ML-r2SCAN with HSE06's shift predicts that amorphous In12Ag68Bi15S5 (remark: a learned potential made the glass; this method failed a lab check) has a predicted band gap energy by the Tauc method of 1.60 eV. ML-r2SCAN with HSE06's shift gives amorphous Al61Mo28Na9Ti2 oxide (remark: a learned potential made the glass; this method failed a lab check) a predicted band gap energy by the Tauc method of 4.12 eV. ML-r2SCAN with HSE06's shift gives amorphous Ge48Si23Se29 (remark: a learned potential made the glass; this method failed a lab check) a predicted band gap energy by the Tauc method of 0.83 eV. ML-r2SCAN with HSE06's shift predicts that amorphous 51ZnO–28TiO2–16TeO2–5SnO2 (mol%) (remark: a learned potential made the glass; this method failed a lab check) has a predicted band gap energy by the Tauc method of 3.84 eV. ML-r2SCAN with HSE06's shift predicts that amorphous 69.3SiO2–18.3Ta2O5–9.2P2O5–3.3Al2O3 (mol%) (remark: a learned potential made the glass; this method failed a lab check) has a predicted band gap energy by the Tauc method of 5.20 eV. ML-r2SCAN with HSE06's shift predicts that amorphous 33.1Al2O3–32.2Y2O3–34.7SiO2 (mol%) (remark: a learned potential made the glass; this method failed a lab check) has a predicted band gap energy by the Tauc method of 6.04 eV. ML-r2SCAN with HSE06's shift predicts that amorphous 61.2Al2O3–27.6SiO2–11.2Y2O3 (mol%) (remark: a learned potential made the glass; this method failed a lab check) has a predicted band gap energy by the Tauc method of 6.03 eV. ML-r2SCAN with HSE06's shift gives amorphous In9Ge15As5Te71 (remark: a learned potential made the glass; this method failed a lab check) a predicted band gap energy by the Tauc method of 0.63 eV. ML-r2SCAN with HSE06's shift predicts that amorphous Ga7Te55As38 (remark: a learned potential made the glass; this method failed a lab check) has a predicted band gap energy by the Tauc method of 0.69 eV. ML-r2SCAN with HSE06's shift predicts that amorphous Ga45Ge18Se37 (remark: a learned potential made the glass; this method failed a lab check) has a predicted band gap energy by the Tauc method of 1.01 eV. ML-r2SCAN with HSE06's shift predicts that amorphous Si0.89Lu0.11O1.488N0.305 (remark: a learned potential made the glass; this method failed a lab check) has a predicted band gap energy by the Tauc method of 5.64 eV. ML-r2SCAN with HSE06's shift predicts that amorphous Ge24S51Te25 (remark: a learned potential made the glass; this method failed a lab check) has a predicted band gap energy by the Tauc method of 1.32 eV.